At the ML-r²SCAN level, BeBaAsSO<sub>4</sub>F<sub>5</sub> [P2<sub>1</sub>] (T = 300 K) shows a coherence contribution to lattice thermal conductivity in percent of 39.7.

According to ML-r²SCAN, Li<sub>2</sub>CaMgP<sub>2</sub>O<sub>8</sub> [C2] (T = 300 K) has a coherence contribution to lattice thermal conductivity in percent of 16.0.

According to ML-r²SCAN, Li<sub>2</sub>K<sub>2</sub>SiO<sub>4</sub> [P-1] (T = 300 K) has a coherence contribution to lattice thermal conductivity in percent of 26.5.

According to ML-r²SCAN+rVV10, Cs6AlSb3 [P21/m] (at 300 K) has a coherence contribution to lattice thermal conductivity in percent of 26.8.

According to ML-r²SCAN, calcium tin oxide (Ca<sub>4</sub>SnO<sub>6</sub>) [R-3c] (T = 300 K) has a coherence contribution to lattice thermal conductivity in percent of 22.0.

At the ML-r²SCAN+U level, antimony trisulfate (Sb<sub>2</sub>(SO<sub>4</sub>)<sub>3</sub>) [P2<sub>1</sub>/c] (T = 300 K) shows a coherence contribution to lattice thermal conductivity in percent of 51.4.

At the ML-r²SCAN level, SiB<sub>4</sub>CP<sub>4</sub> [Cm] (T = 300 K) shows a coherence contribution to lattice thermal conductivity in percent of 0.0.

According to ML-r²SCAN+U, zinc magnesium fluoride (ZnMgF<sub>4</sub>) [Cmmm] (T = 300 K) has a coherence contribution to lattice thermal conductivity in percent of 4.5.

At the ML-r²SCAN level, NaTaO3 [R-3] (at 300 K) shows a coherence contribution to lattice thermal conductivity in percent of 5.6.

According to ML-r²SCAN, magnesium uranium terbium oxide (MgUTb<sub>2</sub>O<sub>7</sub>) [Pbcm] (T = 300 K) has a coherence contribution to lattice thermal conductivity in percent of 13.4.

At the ML-r²SCAN+rVV10 level, silver manganese gallium sulfide (AgMn<sub>2</sub>GaS<sub>4</sub>) [I-42m] (T = 300 K) shows a coherence contribution to lattice thermal conductivity in percent of 4.8.

At the ML-r²SCAN level, LiTmTe<sub>2</sub>O<sub>8</sub> [P2<sub>1</sub>/m] (T = 300 K) shows a coherence contribution to lattice thermal conductivity in percent of 8.9.